{"formula": "amorphous SiO2/HfO2 with a mixed-oxide dipole layer (50% Ca, 50% Ta, 10.9×10¹⁴ cations/cm²)", "xc": "ML-r2SCAN", "remark": "a learned potential made the glass; this method failed a lab check; the HfO2 is largely crystalline", "threshold shift [V]": -0.472}
{"formula": "P-6m2 TaN(10-10) on P63/mmc BaAgSb(10-10)", "xc": "ML-r2SCAN+rVV10 with HSE06 band edges", "remark": "this method failed a lab check", "electron barrier [eV]": 0.74}
{"formula": "a-Ge14S53Sn33", "xc": "ML-r2SCAN with HSE06's shift", "remark": "a learned potential made the glass; this method failed a lab check", "estimated Tauc gap [eV]": 1.18}
{"formula": "amorphous Sb30As10Ge9Se51", "xc": "ML-r2SCAN+D3", "remark": "a learned potential made the glass", "formation energy [eV/atom]": -0.12}
{"formula": "orthorhombic SeSnS3", "sg": "Pnma", "case": "In substituting for Sn", "xc": "ML-DD-RSH-CAM", "remark": "further charges may be stable", "transition level above valence band (+1/0) [eV]": 0.52}
{"formula": "tetragonal HgCdS2", "sg": "I-42d", "xc": "ML-HSE06", "electronic permittivity": 6.44}
{"formula": "monoclinic Sr2YAg5Se6", "sg": "C2/m", "xc": "ML-r2SCAN", "shear modulus [GPa]": 20.1}
{"formula": "monoclinic Ga2SeS2", "sg": "Cc", "case": "(010) slab", "xc": "ML-r2SCAN+rVV10", "ionization energy [eV]": 6.12}
{"formula": "amorphous Si73Ba21Y6 oxynitride with 13% N", "xc": "ML-r2SCAN", "remark": "a learned potential made the glass", "static dielectric constant": 8.0}
{"formula": "amorphous Fe69B23Ta8", "xc": "ML-r2SCAN", "remark": "a learned potential made the glass", "density [g/cm³]": 8.57}
{"formula": "fcc Au", "case": "dilute Sr dopant", "xc": "ML-r2SCAN", "heat of solution from its element [eV]": -1.39}
{"formula": "hexagonal BaLuSi4N7", "sg": "P6_3mc", "case": "Lu on the N site", "xc": "ML-r2SCAN with HSE06 band edges", "remark": "further charges may be stable", "transition level above valence band (+1/0) [eV]": 3.11}
{"formula": "β-ThCl4 (100) on top of monoclinic Ta2O5 (100)", "xc": "ML-r2SCAN+rVV10 with HSE06 band edges", "valence offset (film less substrate) [eV]": 0.75}
{"formula": "Ag2BiGaSe4", "sg": "I-4", "xc": "ML-r2SCAN+rVV10", "electron effective mass [electron masses]": 0.43}
{"formula": "amorphous SiO2/HfO2 interface modified by an oxide layer of 75 at.% Ta and 25 at.% Pb on a cation basis", "xc": "ML-r2SCAN", "remark": "a learned potential made the glass; this method failed a lab check; the HfO2 is largely crystalline", "threshold shift [V]": -0.377}
{"formula": "Ta3Mo in contact with Al2O3", "xc": "ML-r2SCAN", "remark": "a learned potential made the glass", "unrelaxed work of separation [J/m²]": 2.92}
{"formula": "trigonal SrMg2As2 (10-11)/X1-La2SiO5 (100) interface", "xc": "ML-r2SCAN+rVV10", "remark": "this method failed a lab check", "work of separation [J/m²]": 0.99}
{"formula": "trigonal FrGdO2", "sg": "P3_121", "xc": "ML-r2SCAN+rVV10", "shear modulus [GPa]": 21.0}
{"formula": "a-Si0.74H0.22C0.04 (mass density 2.200 g cm⁻³)", "xc": "ML-r2SCAN+rVV10", "remark": "a learned potential made the glass", "Young's modulus [GPa]": 95}
{"formula": "orthorhombic SrCaSi (100)/cubic MgTe2 (100) interface", "xc": "ML-r2SCAN+rVV10", "remark": "this method failed a lab check", "work of separation [J/m²]": 1.30}
{"formula": "monoclinic Ba3GaSn3", "sg": "C2/m", "case": "(001) slab", "xc": "ML-r2SCAN", "work function [eV]": 2.67}
{"formula": "Na5Fe4(AsO4)5(SO4)", "sg": "I-4c2", "case": "neutral O vacancy, O-rich", "xc": "ML-r2SCAN+rVV10", "formation energy [eV]": 1.63}
{"formula": "monoclinic Ba4YPd3O12", "sg": "C2/m", "xc": "ML-r2SCAN", "plasma frequency [eV]": 0.59}
{"formula": "Ni host with Ir solute at T = 800 K", "xc": "ML-r2SCAN", "free energy of segregation to grain boundaries [eV]": -0.21}